Estimates for ideal, clean interfaces

ML-estimated r2SCAN+rVV10 predicts that cubic GaN(110)/GdScO$_{3}$(100) has a work of interfacial separation of 2 J/m².
ML-estimated r2SCAN+rVV10 predicts that Fd-3m ZrW2(111) on Pm-3m ZrIr3(111) has a work of interfacial separation of 5.9 J/m².
ML-estimated r2SCAN+rVV10 predicts that PtSb(10$\bar{1}$1)/V$_{3}$B$_{4}$(110) has a work of interfacial separation of 3.3 J/m².
ML-estimated r2SCAN+rVV10 predicts that SrRuO$_{3}$(010)/NiAl(110) has a work of interfacial separation of 2.7 J/m².
ML-estimated r2SCAN+rVV10 predicts that LaZn(111)/NdB$_{6}$(111) has a work of interfacial separation of 2 J/m².
ML-estimated r2SCAN+rVV10 gives Pt(110)/YGe$_{3}$(010) a work of interfacial separation of 5.1 J/m².
ML-estimated r2SCAN+rVV10 gives MoSi$_{2}$(101)/BeO$_{2}$H$_{2}$(001) (remark: this method failed a lab check: work of separation) a work of interfacial separation of 0.5 J/m².
ML-estimated r2SCAN+rVV10 predicts that PtSi(101)/BaCu$_{2}$Se$_{2}$(101) (remark: this method failed a lab check: work of separation) has a work of interfacial separation of 1.5 J/m².
ML-estimated r2SCAN+rVV10 gives cubic La$_{2}$O$_{3}$(110)/rhombohedral BaTiO$_{3}$(11$\bar{2}$0) a work of interfacial separation of 1.7 J/m².
ML-estimated r2SCAN+rVV10 gives LaMg(111)/LaGa$_{2}$(0001) a work of interfacial separation of 2.3 J/m².
ML-estimated r2SCAN+rVV10 gives P63/mmc BaAgSb(0001) on P63/mmc LaSeF(0001) a work of interfacial separation of 0.9 J/m².
ML-estimated r2SCAN+rVV10 gives CoGa$_{3}$(111)/cubic CdSe(111)A (remark: this method failed a lab check: work of separation) a work of interfacial separation of 1.2 J/m².
ML-estimated r2SCAN+rVV10 predicts that Ag$_{2}$SO$_{4}$(111)/Y$_{2}$Si$_{2}$O$_{7}$(110) has a work of interfacial separation of 1.1 J/m².
ML-estimated r2SCAN+rVV10 predicts that NiB(111)/ZrRu(110) has a work of interfacial separation of 4.1 J/m².
ML-estimated r2SCAN+rVV10 gives TbHg(111)/Mg(10$\bar{1}$0) a work of interfacial separation of 1.7 J/m².
ML-estimated r2SCAN+rVV10 predicts that LaB$_{6}$(111)/Zr$_{2}$Ni(110) has a work of interfacial separation of 3 J/m².